Surrogate-model predictions

crystal; space group; case; theory; remark; charge-state transition level (+1/0) referenced to the VBM [eV]
monoclinic HfO2; P21/c; (Fe_{i}–Mg_{Hf}) defect complex; ML-predicted HSE06; shallow levels aren't counted; 2.5